Sr(IO3)2 (space group Fdd2)
functional: ML-HSE06
predicted electronic band gap: 5.29 eV

Cu10Mo8S29 (space group C2/m)
functional: ML-HSE06
predicted electronic band gap: 1.33 eV